Estimated by a model fitted to DFT

GaSb in F-43m, Co atom at an interstitial site in charge state +1, zinc-blende by ML-r2SCAN -> kinetic barrier to long-range diffusion 0.43 eV
bixbyite Sc2O3, +3 state of La in interstitial configuration by surrogate r2SCAN -> migration energy 2.28 eV
CaF2 in Fm-3m, interstitial Te diffusion, fluorite-type, charge +2 by ML-predicted HSE06 -> hopping barrier for long-range diffusion 1.61 eV
CdTe in F-43m, titanium hopping via vacancies, zinc-blende, on Cd's site, paired with a vacancy of Cd, charge 0 by ML-predicted r2SCAN -> migration energy 1.5 eV
germanium, interstitial P, q = -1 by ML-estimated r2SCAN -> migration enthalpy 0.62 eV
SiC, interstitial Hf atom in charge state +2, 4H by ML-predicted r2SCAN -> hopping barrier for long-range diffusion 2.28 eV
GaP, Ca interstitial [+2], zinc-blende by ML-r2SCAN -> kinetic barrier to long-range diffusion 1.44 eV
LiTaO3 in R3c, I(O) diffusing via V(O) [+3], rhombohedral by ML-r2SCAN -> rate-limiting migration barrier 2.5 eV